| Formula | Space group | System | Functional | Remark | (+1/0) level relative to the valence band maximum [eV] |
|---|---|---|---|---|---|
| Na2AgAlP2 | Cmce | interstitial Na | ML-r2SCAN with HSE06 band edges | further charges may be stable | 1.82 |
| triclinic LiBi₃O₂(PO₄)₂ | P1, no. 1 | hafnium dopant on a lithium site | ML-r2SCAN with HSE06 band edges | further charges may be stable | 3.92 |
| spinel CuIn₅S₈ | - | iodine dopant on a sulfur site | ML-DD-RSH-CAM | further charges may be stable | 1.40 |
| hexagonal ZnO | P6₃mc, no. 186 | manganese dopant on a zinc site | ML-r2SCAN with HSE06 band edges | further charges may be stable | 1.27 |
| orthorhombic Ba₂TiS₄ | Pnma, no. 62 | lanthanum dopant on a barium site | ML-r2SCAN+rVV10 with HSE06 band edges | further charges may be stable | 2.51 |
| orthorhombic Li₂CrO₄ | Pmn2₁, no. 31 | chlorine dopant on an oxygen site | ML-hybrid DFT (HSE06) | further charges may be stable | 2.25 |
| orthorhombic Na₃O₄Br | Cmcm, no. 63 | bromine on the oxygen site | ML-hybrid DFT (HSE06) | further charges may be stable | 1.10 |
| cubic CaF₂ | - | sulfur dopant on a fluorine site | ML-r2SCAN with HSE06 band edges | further charges may be stable | 3.70 |
| tetragonal ZnGa₂GeN₄ | I4̄2m, no. 121 | nickel dopant on a zinc site | ML-r2SCAN with HSE06 band edges | further charges may be stable | 1.00 |
| orthorhombic CaMg₄Te₄S | Imm2, no. 44 | aluminum dopant on a magnesium site | ML-hybrid DFT (HSE06) | further charges may be stable | 2.73 |
| SrTeSe2 | Pm | I on Se's site | ML-DD-RSH-CAM | further charges may be stable | 1.00 |
| CdInPSe | R3m | Cl on Se's site | ML-hybrid DFT (HSE06) | further charges may be stable | 1.34 |